Estimated by a model fitted to DFT

compound & symmetry & system & method & result \\
\hline
cubic BAs & F-43m & Sn on B's site next to interstitial Li & ML-estimated hybrid DFT (HSE06) & binding energy of the complex (Fermi energy at mid-gap, isolated defects minus complex) -0.29 eV \\
hexagonal GeO$_{2}$ & - & complex formed by an oxygen vacancy and titanium incorporated on the germanium sublattice (V$_{O}$–Ti$_{Ge}$) & estimated hybrid DFT (HSE06) & binding energy of the complex ((Ti$_{Ge}$-V$_{O}$)$^{2+}$ formed from Ti$_{Ge}^{0}$ + V$_{O}^{2+}$, isolated defects minus complex) 0.54 eV \\